{"compound": "BeNb/hafnium oxide interface, interfacial oxygen 4.5 nm⁻²", "method": "ML-r²SCAN", "remark": "a learned potential made the glass; this method failed a lab check", "effective work function [eV]": 3.84}
{"compound": "Pb3Ta/hafnium oxide interface, interfacial oxygen 2 nm⁻²", "method": "ML-r²SCAN", "remark": "a learned potential made the glass; this method failed a lab check", "effective work function [eV]": 4.32}
{"compound": "crystalline Zr3HfN4/silica interface", "method": "ML-r²SCAN", "remark": "a learned potential made the glass; this method failed a lab check", "effective work function [eV]": 3.53}
{"compound": "largely disordered CaPt/silica interface", "method": "ML-r²SCAN", "remark": "a learned potential made the glass; this method failed a lab check", "effective work function [eV]": 3.02}
{"compound": "ScHf on amorphous ZrO2", "method": "ML-r²SCAN", "remark": "a learned potential made the glass; this method failed a lab check", "effective work function [eV]": 3.63}
{"compound": "Re3Ir/alumina interface", "method": "ML-r²SCAN", "remark": "a learned potential made the glass; this method failed a lab check", "effective work function [eV]": 4.50}
{"compound": "AlTl on amorphous Al2O3", "method": "ML-r²SCAN", "remark": "a learned potential made the glass; this method failed a lab check", "effective work function [eV]": 3.64}
{"compound": "AlCr on amorphous Al2O3", "method": "ML-r²SCAN", "remark": "a learned potential made the glass; this method failed a lab check", "effective work function [eV]": 3.64}
{"compound": "Zn3Si on amorphous Al2O3", "method": "ML-r²SCAN", "remark": "a learned potential made the glass; this method failed a lab check", "effective work function [eV]": 3.91}
{"compound": "crystalline V3Hf/hafnium silicate interface, interfacial oxygen 2 nm⁻²", "method": "ML-r²SCAN", "remark": "a learned potential made the glass; this method failed a lab check", "effective work function [eV]": 3.92}
{"compound": "Pt3V/alumina interface", "method": "ML-r²SCAN", "remark": "a learned potential made the glass; this method failed a lab check", "effective work function [eV]": 5.00}
{"compound": "crystalline Ta3V/zirconia interface", "method": "ML-r²SCAN", "remark": "a learned potential made the glass; this method failed a lab check", "effective work function [eV]": 3.68}